Machine-learning estimates, not calculations

## Ir(001) on TiSi(001) (FeB structure)
ML-predicted r2SCAN+rVV10 results
remark: this method has passed no lab check, and failed one on pairs that react
W<sub>sep</sub>: 4.86 J/m2

## Ni<sub>3</sub>N(10-11)/Ca(111) interface
ML-predicted r2SCAN+rVV10 results
W<sub>sep</sub>: 2.8 J/m2

## WO<sub>2</sub>(111)–Ba(110) interface
ML-predicted r2SCAN+rVV10 results
remark: this method has passed no lab check, and failed one on pairs that react
W<sub>sep</sub>: 1.6 J/m2

## Pm-3m Sr3SnO(110) on P42/nmc ZrO2(100)
ML-predicted r2SCAN+rVV10 results
remark: this method failed a lab check: work of separation
W<sub>sep</sub>: 1.29 J/m2

## Sb(01-15)/Ti(0001) interface
ML-predicted r2SCAN+rVV10 results
W<sub>sep</sub>: 2.61 J/m2

## MgCu<sub>2</sub>(100)/PbBrF(001) interface
ML-predicted r2SCAN+rVV10 results
remark: this method failed a lab check: work of separation
W<sub>sep</sub>: 0.5 J/m2

## Fd-3m LiGa(111) on Pca21 ZrO2(100)
ML-predicted r2SCAN+rVV10 results
remark: this method failed a lab check: work of separation
W<sub>sep</sub>: 1.12 J/m2

## Li<sub>2</sub>Te(111)/hexagonal ZnS(0001)A interface
ML-predicted r2SCAN+rVV10 results
W<sub>sep</sub>: 0.38 J/m2

## DyH<sub>2</sub>(111)/InSb(111)B interface
ML-predicted r2SCAN+rVV10 results
remark: this method failed a lab check: work of separation
W<sub>sep</sub>: 1.21 J/m2

## Fm-3m K2PtCl6(110) on P-3m1 Er2O2Se(0001)
ML-predicted r2SCAN+rVV10 results
W<sub>sep</sub>: 0.35 J/m2

## BaSrTi<sub>2</sub>O<sub>6</sub>(100) [perovskite (110)]/Sr<sub>2</sub>Ta<sub>2</sub>O<sub>7</sub>(010) interface
ML-predicted r2SCAN+rVV10 results
W<sub>sep</sub>: 0.99 J/m2

## LaMg(100)/Pd<sub>3</sub>Te<sub>2</sub>(110) interface
ML-predicted r2SCAN+rVV10 results
W<sub>sep</sub>: 3.06 J/m2

## TiGe<sub>2</sub>(010)/PbSe(111) interface
ML-predicted r2SCAN+rVV10 results
remark: this method failed a lab check: work of separation
W<sub>sep</sub>: 0.71 J/m2

## YSi(010)–Al<sub>3</sub>Sc(111) interface
ML-predicted r2SCAN+rVV10 results
remark: this method has passed no lab check, and failed one on pairs that react
W<sub>sep</sub>: 1.81 J/m2

## Cu(111)/Y<sub>4</sub>C<sub>5</sub>(110) interface
ML-predicted r2SCAN+rVV10 results
W<sub>sep</sub>: 2.29 J/m2

## Hf<sub>2</sub>Ge(112)/InSe(0001) (P-6m2) interface
ML-predicted r2SCAN+rVV10 results
remark: this method failed a lab check: work of separation
W<sub>sep</sub>: 1.76 J/m2